# Predictions of a model fitted to DFT (not first-principles results)

When As4CaCo4Zr (space group P4/mmm) is calculated with ML-DFT (PBEsol), the bulk modulus K is 128 GPa. We ran ML-DFT (r2SCAN) on NbNi (space group Cmcm) and found that its plasma frequency ωp is 4.02 eV. When crystalline Hf3WC4 on top of amorphous HfO2 is calculated with ML-DFT (r2SCAN) (remark: a learned potential made the glass; this method failed a lab check), the effective metal work function is 3.96 eV. We ran ML-r²SCANh on Na2S3Zr (space group C2/c) and found that its predicted band gap is 2.73 eV.